# Output of a DFT surrogate for possibly hypothetical materials (not calculations)

ML-HSE06 hybrid DFT run on Pb3Se2Br2 (space group C2/m) finished: clamped-ion dielectric permittivity ε(∞) = 7.8
ML-HSE06 hybrid DFT run on Ba2AlNbO6 (space group Fm-3m) finished: clamped-ion dielectric permittivity ε(∞) = 4.3
ML-HSE06 hybrid DFT run on FeCrO(AsO4) (space group P21/c) finished: clamped-ion dielectric permittivity ε(∞) = 3.9
ML-HSE06 hybrid DFT run on BeSb2S4 (space group C2/m) finished: clamped-ion dielectric permittivity ε(∞) = 7.5
ML-r²SCAN and r²SCAN+rVV10 run on ordered ZnS0.25Se0.75 (space group R3m) finished: clamped-ion dielectric permittivity ε(∞) = 6.1
ML-HSE06 hybrid DFT run on AlV3Sn3O12 (space group P-42m) finished: clamped-ion dielectric permittivity ε(∞) = 4.6
ML-r2SCAN meta-GGA run on Zn5Cd4Te3Se6 (space group Pm) finished: clamped-ion dielectric permittivity ε(∞) = 6.9
ML-HSE06 hybrid DFT run on Cs2CuNbTe4 (space group Fddd) finished: clamped-ion dielectric permittivity ε(∞) = 5.5
ML-r2SCAN meta-GGA run on MgBeSe2 (space group I-42d) finished: clamped-ion dielectric permittivity ε(∞) = 5.0
ML-HSE06 hybrid DFT run on Rb2Cu2WO5 (space group P63/m) finished: clamped-ion dielectric permittivity ε(∞) = 3.1
ML-r2SCAN meta-GGA run on RbTi3TaO9 (space group P-6c2) finished: clamped-ion dielectric permittivity ε(∞) = 4.5
ML-HSE06, on the structure from r²SCAN run on Si7NiI2O14 (space group P-421m) finished: high-frequency dielectric constant (HSE06) = 2.6
ML-r²SCAN and r²SCAN+rVV10 run on Y2S3 (space group Fddd) finished: clamped-ion dielectric permittivity ε(∞) = 5.4
ML-r2SCAN meta-GGA run on TmBi2O4I (space group P21) finished: high-frequency dielectric constant ε∞ (r2SCAN) = 5.7
ML-HSE06 hybrid DFT run on Ba2BeHgS18 (space group I41cd) finished: clamped-ion dielectric permittivity ε(∞) = 4.6
ML-r²SCAN+U and HSE06 run on K3CoO4 (space group P-3c1) finished: clamped-ion dielectric permittivity ε(∞) = 3.1
ML-r²SCAN+U and HSE06 run on LiNi2P3O10 (space group P21/m) finished: clamped-ion dielectric permittivity ε(∞) = 2.8
ML-HSE06 hybrid DFT run on Li8VSn15O38 (space group P42/m) finished: clamped-ion dielectric permittivity ε(∞) = 3.7
ML-r2SCAN meta-GGA run on ordered CaSi0.25Ge0.75O3 (space group P1) finished: high-frequency dielectric constant ε∞ (r2SCAN) = 3.1
ML-HSE06 hybrid DFT run on Tl2Sn(PO4)2 (space group P-3) finished: clamped-ion dielectric permittivity ε(∞) = 3.1
ML-r2SCAN meta-GGA run on ordered Rb1.5Na4.5SeI4 (space group C2/m) finished: high-frequency dielectric constant ε∞ (r2SCAN) = 3.0
ML-r2SCAN meta-GGA run on GeS2 (space group Pnma) finished: high-frequency dielectric constant ε∞ (r2SCAN) = 5.9
ML-r²SCAN and r²SCAN+rVV10 run on TlNaThSe3 (space group Cmcm) finished: clamped-ion dielectric permittivity ε(∞) = 6.2
ML-r2SCAN meta-GGA run on ThSO (space group C2) finished: clamped-ion dielectric permittivity ε(∞) = 6.4